Machine-learning estimates, not calculations

Crystal & Functional & Interfacial work of separation [J m⁻²] \\
\hline
NbIr3(110) grown on ZrIr3(100) & surrogate r2SCAN+rVV10 & 5.9 \\
NbFeSb(110) grown on AgInS2(101) & surrogate r2SCAN+rVV10 & 1.7 \\